Sr2(Se2O5)(SeO3) (space group P-1), (131) surface plane, from the bulk band edges
functional: ML-HSE06
ionization energy: 7.0 eV

K2RbFe(CN)6(11-1) (space group P2_1/c), from the bulk band edges
functional: ML-HSE06
ionization energy: 7.8 eV

bixbyite gallium(III) oxide(111), from the bulk band edges
functional: ML-HSE06
ionization energy: 8.4 eV

BiIn2AlSe6(001) (space group P2_1/m), from the bulk band edges
functional: ML-r2SCAN+rVV10
ionization energy: 5.9 eV

Li2HgRhF8(001) (space group Cmmm), from the bulk band edges
functional: ML-HSE06
ionization energy: 9.0 eV

BVO4(100) (space group Cmcm), from the bulk band edges
functional: ML-HSE06
ionization energy: 9.8 eV

K2SrBr4(100) (space group Pbam), from the bulk band edges
functional: ML-HSE06
ionization energy: 7.4 eV

YAuS2 (space group P31m), (0001) surface, from the bulk band edges
functional: ML-HSE06
ionization energy: 6.3 eV